Properties predicted by machine learning for known or invented materials.

ML-HSE gives Lu2Te2Au2Se7 (R-3m) a predicted bandgap energy of 0.16 eV.
ML-GW (G0W0 from r2SCAN) predicts that Sr2Se(BO3)2 (C2/m) has a predicted bandgap energy of 4.73 eV.
ML-HSE gives SrLa3P4Pd4 (Pnma) a predicted bandgap energy of 0.00 eV.
ML-HSE gives Sc2MgAl (Pnnm) a predicted bandgap energy of 0.00 eV.
ML-HSE gives Bi2SmAuO6 (P2_1/m) (remark: 4f levels left out) a predicted bandgap energy of 1.93 eV.
ML-HSE predicts that RbYZnS3 (Cmcm) has a predicted bandgap energy of 3.71 eV.
ML-HSE gives CuP2TeO9 (Pnma) a predicted bandgap energy of 3.33 eV.
ML-HSE gives GaCoF6 (R-3) a predicted bandgap energy of 4.58 eV.
ML-HSE gives Y4Ga2AsP2Se5 (P2/m) a predicted bandgap energy of 0.06 eV.
ML-HSE gives LaLuSe2S (P-6m2) a predicted bandgap energy of 1.40 eV.
ML-HSE gives Al7GeV7BO28 (P1) a predicted bandgap energy of 2.39 eV.
ML-HSE gives Sn14H16O (P-1) a predicted bandgap energy of 1.22 eV.
ML-G0W0 with spin-orbit coupling predicts that Sr2V2O7 (P-1) has a predicted bandgap energy of 5.76 eV.
ML-HSE gives KCuPaTe3 (Cmcm) a predicted bandgap energy of 1.85 eV.
ML-HSE predicts that Na2PaVO6 (P-1) has a predicted bandgap energy of 4.26 eV.
ML-HSE predicts that Ca2Ga(CN2)2N (P2_1) has a predicted bandgap energy of 3.90 eV.
ML-HSE gives AsF3 (Imm2) a predicted bandgap energy of 6.92 eV.
ML-HSE gives Fr6I3Cl2 (C2/m) a predicted bandgap energy of 0.00 eV.
ML-HSE gives Ni2SiSe4 (P-1) a predicted bandgap energy of 1.27 eV.
ML-GW (G0W0 from r2SCAN) predicts that Ba2Sn3S8 (C2/m) has a predicted bandgap energy of 2.31 eV.
ML-HSE gives Na6Mn2Co3F26 (Pmna) a predicted bandgap energy of 1.93 eV.
ML-HSE gives Sr7In2S9 (P312) a predicted bandgap energy of 2.06 eV.
ML-HSE gives LaBiOS2 (Pmn2_1) a predicted bandgap energy of 1.68 eV.
ML-DD-r2SCANH with spin-orbit coupling predicts that In(IO3)(SO4) (P21/c) has a predicted bandgap energy of 6.36 eV.